Properties predicted by machine learning for known or invented materials (not first-principles results).

With ML-r²SCAN+rVV10, we obtain for tetragonal LaSnSe (space group No. 129) a reflectance at the dip of 28.3 %.

Calculations on monoclinic Ti8O3N4 (space group No. 12) with ML-r²SCAN yield a reflectance at the dip of 57.1 %.

Calculations on tetragonal BaNi2InSn (space group No. 129) with ML-r²SCAN yield a reflectance at the dip of 36.6 %.

With ML-r²SCAN, we obtain for trigonal LaYZn2PdPt (space group No. 164) a reflectance at the dip of 37.3 %.

With ML-r²SCAN, we obtain for tetragonal MgCu8 (space group No. 139) a reflectance at the dip of 47.4 %.

Calculations on rhombohedral BaY2MgAg4 (space group No. 166) with ML-r²SCAN yield a reflectance at the dip of 42.0 %.

With ML-r²SCAN, we obtain for Ta4RhIr3 (space group Pmmm) a reflectance at the dip of 41.2 %.

With ML-r²SCAN, we obtain for hexagonal BaZr2Co2 (space group No. 185) a reflectance at the dip of 50.3 %.

Calculations on tetragonal Sr2TaIr4Ge3 (space group No. 115) with ML-r²SCAN yield a reflectance at the dip of 40.6 %.

Calculations on Ho2Pd2Se (space group R-3m) with ML-r²SCAN+rVV10 yield a reflectance at the dip of 33.8 %.

With ML-r²SCAN, we obtain for orthorhombic Sc4NCSb (space group No. 63) a reflectance at the dip of 30.9 %.

With ML-r²SCAN, we obtain for HfCrAl4 (space group Pmma) a reflectance at the dip of 52.2 %.

With ML-r²SCAN, we obtain for tetragonal Mo5GeC2 (space group No. 140) a reflectance at the dip of 46.1 %.

With ML-r²SCAN, we obtain for Sr2Ca5Sn3P2 (space group Cmmm) a reflectance at the dip of 35.8 %.

Calculations on tetragonal Mg4ZrAg (space group No. 123) with ML-r²SCAN yield a reflectance at the dip of 60.7 %.

With ML-r²SCAN, we obtain for tetragonal Zn4IrAg (space group No. 123) a reflectance at the dip of 48.3 %.

Calculations on rhombohedral PtSn2Ga2 (space group No. 166) with ML-r²SCAN yield a reflectance at the dip of 62.3 %.

With ML-r²SCAN, we obtain for orthorhombic YCo2In (space group No. 51) a reflectance at the dip of 50.1 %.

With ML-r²SCAN, we obtain for orthorhombic NbPd5In2 (space group No. 55) a reflectance at the dip of 54.6 %.

Calculations on orthorhombic Rh2GeIn (space group No. 47) with ML-r²SCAN yield a reflectance at the dip of 44.7 %.

With ML-r²SCAN, we obtain for ZrTi2Al (space group P4/mmm) a reflectance at the dip of 51.5 %.

With ML-r²SCAN, we obtain for orthorhombic MnAl2V7Sn2 (space group No. 63) a reflectance at the dip of 49.2 %.

Calculations on LiSiSn (space group P63/mmc) with ML-r²SCAN yield a reflectance at the dip of 49.7 %.

Calculations on La3Ru4Al (space group Pmmm) with ML-r²SCAN yield a reflectance at the dip of 47.9 %.

With ML-r²SCAN, we obtain for tetragonal Sr4MgSn3 (space group No. 140) a reflectance at the dip of 43.2 %.

Calculations on rhombohedral ZnSi3Sb4 (space group No. 160) with ML-r²SCAN+rVV10 yield a reflectance at the dip of 36.0 %.

Calculations on Y4Mg4Al3GaSi8 (space group P4mm) with ML-r²SCAN yield a reflectance at the dip of 51.9 %.

With ML-r²SCAN, we obtain for monoclinic SrSnPdBi2 (space group No. 11) a reflectance at the dip of 48.7 %.

Calculations on orthorhombic Mn5Pt (space group No. 65) with ML-r²SCAN yield a reflectance at the dip of 48.4 %.

Calculations on hexagonal Nb2PS2 (space group No. 194) with ML-r²SCAN+rVV10 yield a reflectance at the dip of 33.6 %.

Calculations on tetragonal Ba2CaPd3Sb4 (space group No. 115) with ML-r²SCAN+rVV10 yield a reflectance at the dip of 28.0 %.

Calculations on trigonal La8Y6Si8Ag3Ru2 (space group No. 164) with ML-r²SCAN yield a reflectance at the dip of 44.9 %.